Machine-learning estimates for possibly hypothetical materials

Task: estimate the ML-HSE06 hybrid DFT result for a Cs-on-B antisite (CsB) in CsB4O6 (space group R-3c, #167) (remark: further charges may be stable).
Answer: (0/−) defect level above the top of the valence band 1.88 eV

Q: What does ML-r2SCAN+U give for the (010) Ag2OsCl4 surface (space group Pbam, #55) (from the bulk band edges)?
A: The IP is 5.64 eV.

Task: estimate the ML-r2SCAN meta-GGA result for LiLa2BiO6 (space group P21/c, #14).
Answer: E_form -2.58 eV per atom

Task: estimate the ML-r2SCAN meta-GGA result for scheelite-type CeGeO4.
Answer: average electron effective mass 35 m₀

Task: estimate the ML-r2SCAN meta-GGA result for YThAu2AlSn (space group R3).
Answer: lattice contribution to the thermal conductivity at room temperature (directional average, single isotope per element, r2SCAN + BTE) 3.4 W/m·K

Task: estimate the ML-r2SCAN meta-GGA result for crystalline NbW on top of a-ZrO2 (remark: a learned potential made the glass; this method failed a lab check).
Answer: effective work function 3.79 eV

Task: estimate the ML-r2SCAN+U+rVV10 result for C4F6FeO6 (space group P212121, #19).
Answer: average electron effective mass 30 m₀

Task: estimate the ML-r2SCAN+rVV10 result for the (21-31) Ca7TeBr12 surface (space group R-3, #148).
Answer: IP 6.22 eV